Formula, Space group, Theory, Predicted VBM–CBM gap [eV]
ZnCd2Te2S, Cmc2_1, ML-HSE06, 1.9
Zn3Mn14Se9S, R-3, ML-GW (G₀W₀@r²SCAN), 1.4
ClF·LiF, P2_1, ML-HSE06, 4.1
Cu5Fe2, P6_3/mmc, ML-HSE06, 0.0
KNaNbOF5, P4/nmm, ML-HSE06, 6.5
SrCN2, Pnma, ML-HSEsol, 4.8
Y6C3OS2, C2/m, ML-HSE06, 0.3
B6H12CaCoO12, C2/c, ML-HSE06, 5.1
Nb4At3IF24, P-1, ML-HSE06, 3.0
KCs2As, Pmmn, ML-HSEsol, 0.7
SnK2F6, P6_3mc, ML-DD-r²SCANH with spin-orbit coupling, 11.3
KNaGeF6, Pnma, ML-HSE06, 8.6